Estimated by a model fitted to DFT

{"compound": "ZrO2", "system": "+4 state of interstitial Fe atoms, monoclinic", "method": "ML-estimated HSE06", "kinetic barrier to long-range diffusion [eV]": 2.64}
{"compound": "AlAs", "system": "+3 state of Nb interstitial, zinc-blende", "method": "ML-predicted r2SCAN", "migration barrier [eV]": 1.74}
{"compound": "HfO2", "space_group": "P21/c", "system": "migration of interstitial Co, monoclinic, charge +3", "method": "surrogate r2SCAN", "activation energy for migration [eV]": 3.64}
{"compound": "quartz-type GeO2", "system": "W_i [+1]", "method": "ML-estimated r2SCAN", "migration barrier [eV]": 1.37}
{"compound": "TiO2", "system": "interstitial Co, q = 0, anatase", "method": "estimated r2SCAN", "kinetic barrier to long-range diffusion [eV]": 0.8}
{"compound": "SrTiO3", "space_group": "I4/mcm", "system": "vacancy-mediated F diffusion, tetragonal, on O's site, paired with a vacancy of O, charge +1", "method": "estimated r2SCAN", "migration enthalpy [eV]": 1.59}
{"compound": "θ-Al2O3", "system": "C on interstitial sites in the 0 charge state", "method": "surrogate r2SCAN", "migration barrier [eV]": 1.57}
{"compound": "bixbyite Y2O3", "system": "Sr_Y-V_Y pair, q = -4", "method": "estimated r2SCAN", "migration barrier [eV]": 2.65}
{"compound": "TaN", "system": "Cr substituting N and migrating via a N vacancy, WC-type", "method": "ML-predicted r2SCAN", "diffusion barrier [eV]": 4.95}
{"compound": "SnO2", "space_group": "P42/mnm", "system": "interstitial Cr [+1], rutile", "method": "ML-HSE06", "migration barrier [eV]": 0.34}
{"compound": "ZnS", "space_group": "F-43m", "system": "Mo migration by the interstitial mechanism, zinc-blende, charge +1", "method": "ML-estimated r2SCAN", "migration barrier [eV]": 0.8}
{"compound": "ZrSiO4", "space_group": "I41/amd", "system": "I migration by the interstitial mechanism, zircon-type, charge +1", "method": "ML-predicted HSE06", "activation energy for migration [eV]": 0.29}